Estimates, from a fitted model

Columns: ML-estimated E_g [eV]; ML-estimated Debye temperature [K]; ML-estimated T_m [K]; ML-estimated volume per atom V₀ [Å³]; ML-estimated energy of formation [eV/atom]
RbBBr3 4.40 116 514 31.7 -1.24
GaN0.9997O0.0003 3.37 636 2455 11.47 -0.75
BaLi(BSe2)3 2.70 174 881 24.3 -0.78
Cd3AsSe4Br 2.18 171 974 26.9 -0.55
GePN3 4.37 687 1369 11.48 -0.37
K2Nb4O11 3.59 410 1670 14.59 -2.79
KYCdTe3 1.82 158 1262 34.1 -1.20
SmSb2Se4Br 1.15 187 1038 27.6 -0.90
La1.55Bi0.45S3 1.59 269 1716 24.6 -1.96
HoTmS3 2.40 274 1821 22.3 -2.32
Zr0.9Ti0.1Se2 0.82 218 1517 24.7 -1.47
Nd0.92Pr0.08OBr 4.72 255 1632 20.6 -3.28
RbSmZnS3 3.16 232 1464 26.1 -1.75
NO11Sb3Se2 3.72 298 979 14.19 -1.17
Ba8Zr3Mn3S18 1.70 264 1684 25.0 -2.00
Mn0.48Mo23.52BO39 1.03 461 1762 11.01 -1.95
LiMn1.45Ti0.55O4 1.42 562 1601 9.95 -2.42
PIO3 3.14 219 561 18.23 -1.57
Cs2Fe0.15Zn0.85Bi2Se5 1.09 141 1007 33.0 -0.80
Tl2Cd3Br6Cl2 3.59 131 652 29.9 -1.09
Sr5Eu3Ge4 0.60 208 1456 32.4 -0.70
PrLuV3Sb3O15 2.28 412 1669 13.24 -2.50
orthorhombic Mn0.28SiZn0.72N2 (space group Pna21) 3.95 682 1801 10.91 -1.00
Mo0.79W0.21S2 1.97 301 1522 17.68 -0.96